These calculated values have been blurred a little, so none is exact

{"formula": "monoclinic HfO2", "case": "Sr atom occupying a Hf site next to the O vacancy", "xc": "approximate HSE06", "complex binding energy for total charge -2 [eV]": 0.27}
{"formula": "α-Al2O3", "case": "Cl on O's site next to a vacancy of O", "xc": "approximate HSE06", "binding energy (attraction positive) for Cl_O(+1) + v_O(+2) → Cl_O–v_O(+3) [eV]": -0.05}